Estimated by a model fitted to DFT

crystal & space group & case & method & remark & result \\
\hline
gallium mononitride & - & substitutional Ge on the Ga site adjacent to a C interstitial defect & ML-estimated HSE06 & shallow levels aren't counted & (+2/+1) thermodynamic transition level above the valence band edge 1.22 eV \\
tetragonal zirconium(IV) oxide & - & interstitial Ta (Ta$_\text{i}$) diffusion, net charge +5 & ML-r2SCAN & - & migration barrier 2.99 eV \\
ferroelectric orthorhombic hafnium(IV) oxide & - & substitutional W on the Hf site adjacent to a H interstitial defect & ML-HSE06 & - & binding energy (positive if bound) for W$_\text{Hf}^{×}$ + H$_\text{i}$′ ⇌ (W$_\text{Hf}$–H$_\text{i}$)′ 0.29 eV \\
GaP & F-43m & Re migration by the vacancy mechanism, zinc-blende, on Ga's site, paired with a vacancy of Ga, charge -3 & ML-predicted r2SCAN & - & migration barrier 2.32 eV \\